Estimated by a model fitted to DFT

## hexagonal NbN(10-10) covered by NiSb(10-10)
ML-r2SCAN+rVV10 results
work of separation: 0.68 J/m²

## CuGaO2(01-12) covered by cubic C(110)
ML-r2SCAN+rVV10 results
work of separation: 1.84 J/m²